## monoclinic LaV₃S₈ (#8)
ML-r2SCAN results
shear modulus: 18 GPa

## Al₂O₃/Ir₃Cr interface
ML-r2SCAN results
remark: a learned potential made the glass; this method failed a lab check
effective work function: 4.8 eV

## ScTaNi2Al2 (Cmc21)
ML-r2SCAN results
plasma frequency: 2.5 eV

## CaTiO₃/BaSnO₃ heterojunction (substrate: SrTiO₃(001))
an ML model of a dielectric-dependent hybrid with spin–orbit coupling results
remark: this method failed a lab check
hole barrier from the first layer into the second: 0.7 eV

## rhombohedral NiAu₂Bi₄ (#166)
ML-PBEsol results
resistivity at 300 K: 22 μΩ cm

## V(110)–WO₃(1̄01) (monoclinic tungsten trioxide type) interface
ML-r²SCAN+rVV10 results
remark: this method failed a lab check
work of separation: 2.9 J/m²

## ZrO₂/largely disordered TiTl interface, with 4.5 interfacial O atoms per nm²
ML-r2SCAN results
remark: a learned potential made the glass; this method failed a lab check
effective work function: 3.7 eV

## monoclinic NbON (niobium(V) oxynitride) (#14)
ML-r²SCANh results
remark: without LO-TO splitting
highest zone-center phonon frequency: 837 cm⁻¹

## rhombohedral ordered K₀.₅Na₀.₅HgBr₃ (#148)
ML-r²SCAN and r²SCAN+rVV10 results
electronic permittivity: 3.4

## 27.6Al₂O₃·21.6Y₂O₃·37.3SiO₂·13.4SrO glass
ML-r2SCAN results
remark: a learned potential made the glass
estimated gap with tail states: 4.4 eV

## orthorhombic Cs₂Er₂W₂SiSe₁₂ (#19)
ML-PBE0 results
electronic permittivity: 5.3

## K2CeCdO4 (P2/m)
ML-r2SCAN results
static dielectric constant: 16